Surrogate-model predictions for materials that may not exist (not calculations).

| Crystal | Space group | Case | Method | Remark | Transition level above valence band (+1/0) [eV] |
|---|---|---|---|---|---|
| Al$_{2}$TiO$_{5}$ (aluminum titanate) | Cmcm, #63 | point defect F$_{O}$ | ML-HSE | further charges may be stable | 3.8 |
| Cu$_{2}$CdSnSe$_{2}$S$_{2}$ | Fmm2, #42 | point defect V$_{Sn}$ | ML-r2SCAN with HSE06 band edges | further charges may be stable | 0.6 |
| InAlTeSe | R3m, #160 | point defect Zr$_{Te}$ | ML-HSE | further charges may be stable | 0.3 |
| P$_{2}$Te$_{2}$O$_{9}$ | Cc, #9 | point defect Nb$_{O}$ | ML-r2SCAN with HSE06 band edges | further charges may be stable | 3.0 |
| ErAsO4 | I41/amd | interstitial O | ML-DD-RSH-CAM | further charges may be stable; 4f levels left out | 2.5 |
| Ag2GaAlS4 | I-4 | Cr on Ga's site | ML-DD-RSH-CAM | further charges may be stable | 0.4 |
| SnGe$_{3}$Pt$_{2}$O$_{9}$ | P4mm, #99 | point defect V$_{Ge}$ | ML-HSE | further charges may be stable | 0.2 |
| BaMg$_{2}$BeZn$_{2}$O$_{6}$ | Cc, #9 | point defect Gd$_{Ba}$ | ML-r2SCAN with HSE06 band edges | further charges may be stable; 4f levels left out | 4.1 |
| Na2AuSb | Cmcm | interstitial H | ML-HSE | further charges may be stable | 0.6 |
| La2WO6 | Pmn21 | Yb on La's site | ML-HSE | further charges may be stable | 0.8 |
| CaZn$_{7}$O$_{8}$ | P3m1, #156 | point defect O$_{i}$ | ML-HSE | further charges may be stable | 0.6 |
| Ho$_{6}$ReO$_{12}$ | R-3, #148 | point defect N$_{O}$ | ML-HSE | further charges may be stable; 4f levels left out | 0.5 |
| Mg4TiGa7Ge3N15 | I-42m | Sb on Ge's site | ML-HSE | further charges may be stable | 3.2 |
| SnTa$_{2}$O$_{6}$ | C2/c, #15 | point defect Sb$_{Sn}$ | ML-DD-RSH-CAM | further charges may be stable | 2.9 |
| CaAu$_{2}$F$_{8}$ | P2$_{1}$/c, #14 | point defect V$_{F}$ | ML-DD-RSH-CAM | further charges may be stable | 3.8 |
| K2Pb(SO4)2 | R-3m | La on Pb's site | ML-r2SCAN with HSE06 band edges | further charges may be stable | 4.7 |
| BaY$_{2}$MgO$_{5}$ | Immm, #71 | point defect Mg$_{i}$ | ML-DD-RSH-CAM | further charges may be stable | 5.7 |
| Hf$_{2}$N$_{2}$S | Immm, #71 | point defect Br$_{S}$ | ML-r2SCAN with HSE06 band edges | further charges may be stable | 2.9 |
| Ge2TeSe | Pm | Cr on Ge's site | ML-HSE | further charges may be stable | 0.0 |
| CaHfO$_{3}$ (calcium hafnate) | Pnma, #62 | point defect Nb$_{Hf}$ | ML-DD-RSH-CAM | further charges may be stable | 5.0 |
| Ba$_{4}$Ta$_{2}$O$_{9}$ | Immm, #71 | point defect N$_{O}$ | ML-r2SCAN with HSE06 band edges | further charges may be stable | 1.6 |
| Zn3Mo2O9 | P21/m | interstitial Cu | ML-r2SCAN with HSE06 band edges | further charges may be stable | 3.5 |
| LiLu$_{2}$AgO$_{4}$ | P-3m1, #164 | point defect V$_{Ag}$ | ML-HSE | further charges may be stable | 0.3 |
| KTaF$_{6}$ (potassium hexafluorotantalate) | R-3, #148 | point defect V$_{K}$ | ML-r2SCAN with HSE06 band edges | further charges may be stable | 1.2 |
| LiInS2 | P3m1 | Cl on S's site | ML-DD-RSH-CAM | further charges may be stable | 3.1 |
| GaSi$_{3}$N$_{5}$ | Cm, #8 | point defect N$_{i}$ | ML-r2SCAN with HSE06 band edges | further charges may be stable | 1.4 |
| Ag$_{2}$SrSnSe$_{4}$ | I-4, #82 | point defect V$_{Se}$ | ML-DD-RSH-CAM | further charges may be stable | 0.4 |
| ordered Sn$_{0.75}$Ge$_{0.25}$O$_{2}$ | Immm, #71 | point defect F$_{O}$ | ML-r2SCAN with HSE06 band edges | further charges may be stable | 2.8 |
| Ba$_{4}$Sb$_{6}$O$_{19}$ | I23, #197 | point defect N$_{O}$ | ML-r2SCAN with HSE06 band edges | further charges may be stable | 0.6 |
| YbMoO$_{4}$Br | C2/m, #12 | point defect O$_{i}$ | ML-HSE | further charges may be stable | 0.5 |
| Ba$_{2}$GeO$_{4}$ (barium orthogermanate) | P2$_{1}$/c, #14 | point defect S$_{Ge}$ | ML-HSE | further charges may be stable | 2.7 |
| Sr$_{2}$Pt(IO$_{3}$)$_{6}$ | P3, #143 | point defect H$_{i}$ | ML-DD-RSH-CAM | further charges may be stable | 3.0 |